Q: What does ML-r2SCAN+rVV10 give for W(110) on a Sr-terminated SrHfO₃(101) substrate (remark: this method failed a lab check)?
A: The interfacial work of separation is 1.23 J/m2.

Q: What does ML-r2SCAN+rVV10 give for V(110) on Ta2C(01−11) (anti-CdI2 structure) (remark: this method failed a lab check)?
A: The interfacial work of separation is 4.73 J/m2.

Task: estimate the ML-r2SCAN+rVV10 result for Al(001) on a MgF₂(101) substrate (remark: this method failed a lab check).
Answer: interfacial work of separation 0.37 J/m2

Q: What does ML-r2SCAN+rVV10 give for AgMg(110) on an Al-terminated Ti₂AlN(0001) substrate (remark: this method failed a lab check)?
A: The interfacial work of separation is 2.16 J/m2.